ML-RPBE predicts that a Zn<sub>2</sub>NbY(001) slab [P4/mmm, no. 123] has a RPBE adsorption energy of OH of -1.81 eV.

an ML model of the study of adsorption in HSE06 (starting from r²SCAN's structures) predicts that an Y<sub>6</sub>Th<sub>2</sub>Cu<sub>3</sub>Ge<sub>7</sub>(311) slab [F-43m, no. 216] has a CO adsorption energy (HSE06) of -2.31 eV.

ML-RPBE predicts that the (20-1) surface of Mo6C5 [C2/m] has a RPBE adsorption energy of H of -0.31 eV.

an ML model of the study of adsorption in HSE06+D4 (starting from r²SCAN's structures) predicts that the (110) surface of RbSn3Si2 [Pmmn] has a HSE06+D4 adsorption energy of hydrogen of -0.47 eV.

an ML model of the study of adsorption in HSE06+D4 (starting from r²SCAN's structures) predicts that a BaTm<sub>2</sub>Mg<sub>5</sub>Sn<sub>2</sub>O<sub>13</sub>(0001) slab [R3, no. 146] has an E<sub>ads</sub> of OH (HSE06+D4) of 1.64 eV.

an ML model of the study of adsorption in HSE06 (starting from r²SCAN's structures) predicts that the (101) surface of AcCo6Ni19Ag2 [C2/m] has an E<sub>ad</sub> of Cl using HSE06 of -1.75 eV.

an ML model of the study of adsorption in HSE06+D4 (starting from r²SCAN+rVV10's structures) predicts that an Au<sub>5</sub>Bi<sub>6</sub>(100) slab [Pmn2<sub>1</sub>, no. 31] has an E<sub>ads</sub> of H<sub>2</sub>O (HSE06+D4) of -0.24 eV.

ML-RPBE gives a Ho<sub>3</sub>Rh<sub>2</sub>Ge<sub>3</sub>(131) slab [Cmcm, no. 63] a RPBE adsorption energy of O of -1.56 eV.

ML-RPBE predicts that a Ti<sub>3</sub>VSb<sub>8</sub>(310) slab [P422, no. 89] has a RPBE adsorption energy of CO of -1.16 eV.

an ML model of the study of adsorption in HSE06+D4 (starting from r²SCAN's structures) gives a Ti<sub>2</sub>SnO(010) slab [Cc, no. 9] an E<sub>ads</sub> of CO (HSE06+D4) of -2.10 eV.

ML-RPBE gives a Ba<sub>4</sub>Ag<sub>3</sub>Te(10-1) slab [Pm, no. 6] a RPBE adsorption energy of O of -1.75 eV.

ML-RPBE gives a LiZn<sub>2</sub>AlS<sub>4</sub>(101) slab [I-42m, no. 121] a RPBE adsorption energy of O of 1.42 eV.